compound	symmetry	case	theory	remark	result
Tl<sub>3</sub>CoO<sub>12</sub>H<sub>12</sub>	R-3	-	ML-r²SCAN+rVV10	-	rigidity modulus 29 GPa
amorphous Si32Nb39Te29	-	-	ML-r²SCAN+rVV10	a learned potential made the glass	Young's modulus (Y) 72 GPa
ZrSr<sub>2</sub>O<sub>4</sub>(110)	I4/mmm	-	ML-r²SCAN	-	specific surface energy 1.0 J m-2
SrTiO<sub>3</sub>(110) grown on Si(110)	-	-	ML-r²SCAN+rVV10 with HSE06 band edges	-	valence band offset E<sub>v</sub>(SrTiO<sub>3</sub>) − E<sub>v</sub>(Si) -3.0 eV
RhTlBr<sub>6</sub>	C2	-	ML-r²SCAN+rVV10	-	m<sub>e</sub>* 1.4 m0
Ce3PuO8	Cmmm	(010) surface	ML-r²SCAN	-	specific surface energy 0.9 J m-2
Ni2MgTaO5F	Pc	-	ML-r²SCAN	without LO-TO splitting	highest-frequency Γ mode without LO–TO splitting 800 cm^-1
film of VCoSi on AlGaN<sub>2</sub>(0001)	-	-	ML-r²SCAN with HSE06 band edges	this method failed a lab check	n-type SBH 1.3 eV